Estimated by a model fitted to DFT

cubic ZrN(100) on hexagonal BeO(112̄0)
functional: surrogate r2SCAN+rVV10
remark: this method failed a lab check: work of separation
ideal work of separation: 2.31 J/m2

Fm-3m Cu(100) on P-3m1 ZrSe2(0001)
functional: surrogate r2SCAN+rVV10
remark: this method failed a lab check: work of separation
ideal work of separation: 1.09 J/m2